Predictions of a model fitted to DFT (not simulated directly):

formula & symmetry & functional & bulk modulus B$_0$ [GPa] \\
\hline
Co$_2$As$_2$O$_5$ & C2, #5 & ML-r²SCAN+U & 40 \\